# Surrogate-model predictions for known or invented materials

ML-r²SCAN run on Hf3TiZn2 (space group P4/mmm) finished: plasma frequency = 2.59 eV
ML-r²SCAN run on Sr2Au3Ga (space group Fmmm) finished: plasma frequency = 4.32 eV
ML-r²SCAN run on Cu6Hg7As3Pd19 (space group P3m1) finished: plasma frequency = 3.56 eV
ML-r2SCAN+U run on CoIrSbO6 (space group P-31c) finished: plasma frequency = 1.11 eV
ML-r2SCAN+rVV10 run on GaZr4S8 (space group Pm-3m) finished: plasma frequency = 2.65 eV
ML-r2SCAN+rVV10, from the Fermi surface run on CuBiTe (space group P-3c1) finished: mean plasma frequency = 2.93 eV
ML-r²SCAN run on TaMoRhPt (space group Pmmm) finished: plasma frequency = 6.32 eV
ML-r2SCAN, from the Fermi surface run on Ca7La7NbC15 (space group Immm) finished: mean plasma frequency = 1.75 eV